Surrogate-model predictions

| crystal | case | method | remark | transition level above valence band (-1/-2) [eV] |
|---|---|---|---|---|
| ferroelectric orthorhombic HfO2 | nearest-neighbor pair of Zr at a Hf site and Ni replacing a Hf atom | ML-HSE06 | shallow levels aren't counted | 1.66 |